# Surrogate-model predictions

When a Pt2Ge(11-21) [P-62m]/ZrO2(100) [Pca2_1] stack is calculated with ML-r2SCAN+rVV10 with HSE06 band edges (remark: this method failed a lab check), the electron barrier is 1.72 eV.
We ran ML-r2SCAN+rVV10 with HSE06 band edges on an Al(110) [Fm-3m]/LiBr(100) [Fm-3m] stack (remark: this method failed a lab check) and found that its electron barrier is 2.84 eV.
We ran ML-r2SCAN+rVV10 with HSE06 band edges on a ZrSi(010) [Cmcm]/La2O2S(01-11) [P-3m1] stack (remark: this method failed a lab check) and found that its electron barrier is 1.33 eV.
We ran ML-r2SCAN+rVV10 with HSE06 band edges on a Dy(10-10) [P6_3/mmc]/Na2Te(111) [Fm-3m] stack (remark: this method failed a lab check; 4f levels left out) and found that its electron barrier is 0.10 eV.
We ran ML-r2SCAN+rVV10 with HSE06 band edges on a Li(110) [Im-3m]/Y3Al5O12(100) [Ia-3d] stack (remark: this method failed a lab check) and found that its electron barrier is 0.99 eV.
When a LaRu2(100) [Fd-3m]/ZrO2(100) [P4_2/nmc] stack, coincidence cell 2 is calculated with ML-r2SCAN+rVV10 with HSE06 band edges (remark: this method failed a lab check), the electron barrier is 1.60 eV.
When a NbP(101) [I4_1md]/ZnAs2(100) [P2_1/c] stack is calculated with ML-r2SCAN+rVV10 with HSE06 band edges (remark: this method failed a lab check), the electron barrier is 0.52 eV.
We ran ML-r2SCAN+rVV10 with HSE06 band edges on P42/mnm MoO2(101) on Immm Sr2PdO3(001) (remark: this method failed a lab check) and found that its electron barrier is 0.37 eV.
We ran ML-r2SCAN+rVV10 with HSE06 band edges on a MoP(10-11) [P-6m2]/Zn2PN3(100) [Cmc2_1] stack (remark: this method failed a lab check) and found that its electron barrier is 2.09 eV.
When a LaMg3(110) [Fm-3m]/Bi2TeO6(010) [Cmce] stack is calculated with ML-r2SCAN+rVV10 with HSE06 band edges (remark: this method failed a lab check), the electron barrier is 0.10 eV.
We ran ML-r2SCAN+rVV10 with HSE06 band edges on Cmcm CaTi2O4(010) on R-3m YOF(0001) (remark: this method failed a lab check) and found that its electron barrier is 1.27 eV.
When a Ta6S(001) [C2/c]/La2SiO5(100) [P2_1/c] stack is calculated with ML-r2SCAN+rVV10 with HSE06 band edges (remark: this method failed a lab check), the electron barrier is 1.73 eV.